Approximate values from a learned model for real and hypothetical materials (not calculations):

[ML-r2SCAN+U] PrEuTiO₄ (P4/nmm): transverse contraction ratio = 0.30
[ML-r2SCAN] CaPt₄Al₂ (Cmcm): transverse contraction ratio = 0.35
[ML-r2SCAN] Cu2HgCdS4 (P-1): transverse contraction ratio = 0.39
[ML-r2SCAN] YPt₃ (Pm-3m): transverse contraction ratio = 0.32
[ML-r2SCAN+rVV10] PdSe₄ (P4/nbm): transverse contraction ratio = 0.35
[ML-r2SCAN+rVV10] Sc₂TeSe₆ (C2): transverse contraction ratio = 0.27
[ML-r2SCAN] VSnAl (P4/nmm): transverse contraction ratio = 0.26
[ML-r2SCAN] SrCr₁₃ (Fm-3c): transverse contraction ratio = 0.15